# Properties predicted by machine learning (not calculations)

Al2CuAsS3 in P4mm by ML-r²SCAN → electronic permittivity by r2SCAN 6.97
amorphous aluminum silicon lanthanum oxide (Al0.55Si0.33La0.12O1.665) by ML-r²SCAN (remark: a learned potential made the glass) → formation energy -3.14 eV/atom